Estimates for ideal, clean interfaces

Formula, Method, Remark, Work of separation [J/m²]
Sr (001) on top of Ta2Si (101) (CuAl2 structure), estimated r²SCAN+rVV10, "this method has passed no lab check, and failed one on pairs that react", 1.64
Im-3m W(110) on Fm-3m GdSb(100), estimated r²SCAN+rVV10, -, 2.95
Fddd RuGa2 (001) on top of P2_1/m V2O5 (001), estimated r²SCAN+rVV10, -, 1.1
P6_3/mmc Re (0001) on top of I4_1md TaAs (001), estimated r²SCAN+rVV10, -, 5.3
C2/m CuAl (10-1) on top of P4/nmm LaSF (001), estimated r²SCAN+rVV10, this method failed a lab check: work of separation, 1.04
Cmcm HfGe2 (021) on top of I4/mmm Bi2O2Se (103), estimated r²SCAN+rVV10, this method failed a lab check: work of separation, 1.23
P4_2/nmc Nb4O5 (100) on top of P-4m2 HgCdTe2 (100) [zincblende (110)], estimated r²SCAN+rVV10, this method failed a lab check: work of separation, 2.1
Fddd TiSi2 (001) on top of P6_3mc CdBr2 (0001) [4H polytype], estimated r²SCAN+rVV10, this method failed a lab check: work of separation, 0.38
Pm-3m NbO (100) on top of Fd-3m ZnCr2O4 (100), estimated r²SCAN+rVV10, this method failed a lab check: work of separation, 3.42
Pm-3m LaMg (110) on top of I4/mmm TiGa3 (112), estimated r²SCAN+rVV10, -, 2.21
R-3 CrCl3 (0001) on top of P6_3mc InN (10-10), estimated r²SCAN+rVV10, -, 0.37
Fm-3m CoSi2(110) on P63/mcm Hf5Si3(10-10), estimated r²SCAN+rVV10, -, 4.02
I4/mmm Y2BiO2 (101) on top of Pm-3m CoGa (110), estimated r²SCAN+rVV10, -, 1.37
Fd-3m LaRh2 (100) on top of P4/nmm Ba2OTe (001), estimated r²SCAN+rVV10, this method failed a lab check: work of separation, 0.96
I4_1md NbP (103) on top of P6_3/mmc Ti2InN (0001), estimated r²SCAN+rVV10, -, 4.32
Pbcn W2C (101) on top of Fm-3m Co2FeGa (111), estimated r²SCAN+rVV10, -, 5.24
R-3 BiI3 (01-12) on top of I-42m Cu2CdSnTe4 (101), estimated r²SCAN+rVV10, -, 0.32
Be(0001) on BaO-ended BaZrO3(001) (cubic perovskite structure), estimated r²SCAN+rVV10, this method failed a lab check: a work of adhesion's change between two substrates, 0.88
Fm-3m HfO2 (111) on top of Fm-3m Cs2PbCl6 (111), estimated r²SCAN+rVV10, -, 0.44
Fm-3m TaC (100) on top of Fm-3m La (111), estimated r²SCAN+rVV10, -, 2.54
F-43m CuI (110) on top of Fddd Sc2Te3 (001), estimated r²SCAN+rVV10, -, 0.78
Fm-3m Pt (111) on top of Cmcm MgTi2O5 (001), estimated r²SCAN+rVV10, this method failed a lab check: work of separation, 1.2
P42/mnm CrO2(100) on Fd-3m Si(100), estimated r²SCAN+rVV10, this method failed a lab check: work of separation, 2.92
Fd-3m LuRh2(100) on Pnma Ir2Si(010), estimated r²SCAN+rVV10, -, 4.14
I41md TaP(103) on I4/mmm HfH2(112), estimated r²SCAN+rVV10, -, 2.76
I4_1/amd Sn (100) on top of Fm-3m NbN (100), estimated r²SCAN+rVV10, -, 1.17
I4/mcm Fe2B (001) on top of Pnma Ca2Sn (001), estimated r²SCAN+rVV10, this method failed a lab check: work of separation, 1.96
Cmcm TiSi2(010) on Fd-3m HfMo2(100), estimated r²SCAN+rVV10, -, 4.24
P2_12_12_1 KAs (010) on top of Pm-3m BaSnO3 (110), estimated r²SCAN+rVV10, -, 0.61
Fm-3m TbTe(100) on Pm-3m LaPb3(100), estimated r²SCAN+rVV10, -, 0.94
Fm-3m YH2(111) on P21/c NdCuS2(001), estimated r²SCAN+rVV10, this method failed a lab check: work of separation, 1.12
F-43m BP(100) on I4/mmm Cs2HgO2(001), estimated r²SCAN+rVV10, -, 3.53